According to ML-r2SCAN, W6CdSe8 in R-3, rhombohedral has a width of hyperbolic range of 0.00 eV.
At the ML-r2SCAN level, Bi4Ag18SrBa in P4mm, tetragonal shows a width of hyperbolic range of 0.00 eV.